| Crystal | Symmetry | System | Theory | Remark | Result |
|---|---|---|---|---|---|
| monoclinic Ag2NiZr2F14 | C2/m | - | ML-r2SCAN and HSE06 | - | band center of the strongest IR absorption 480 cm⁻¹ |
| olivine-type NaLuGeO4 | - | - | ML-r2SCAN | - | Fröhlich polaron coupling constant for holes 5.9 |
| tetragonal Sr2CdGa4Ge3 | P-4m2 | - | ML-r2SCAN | - | ρ0λ along the best axis 13.3 ×10⁻¹⁶ Ω m² |
| monoclinic Sr4Mn3Cu2MoO14 | Cc | at 300 K | ML-r2SCAN+U | - | lattice thermal conductivity including grain-boundary scattering (100 nm grains) 1.67 W/(m·K) |
| ZrIr2 on ZnO(0001) | - | - | ML-r2SCAN with HSE06 band edges | this method failed a lab check | Schottky barrier to the valence band 3.15 eV |
| Fm-3m Au(111) on P63/mmc Tc(10-11), fit 4 | - | - | ML-r2SCAN+rVV10 | - | shortest distance across the interface 2.69 angstrom |
| monoclinic Rb3Zn2Rh8 | C2/m | - | ML-r2SCAN | - | Poisson's ratio (μ) 0.321 |
| monoclinic Ti8AlSb2 | C2/m | - | ML-r2SCAN | - | Poisson's ratio (μ) 0.293 |